# Learned estimates of DFT results for real and hypothetical materials (not simulated directly)

At the ML-r²SCAN+rVV10 with HSE06 band edges level, Hf on S's site in MgSc2HfS6 (R3) (in the growth that favours it most) (remark: further charges may be stable) shows an energy of formation for net charge +1 with the electron chemical potential at the VBM of 2.16 eV. At the ML-r²SCAN with HSE06 band edges level, Br on O's site in Bi25GaO39 (P1) (in the growth that favours it most) (remark: further charges may be stable) shows an energy of formation for net charge +1 with the electron chemical potential at the VBM of -0.36 eV.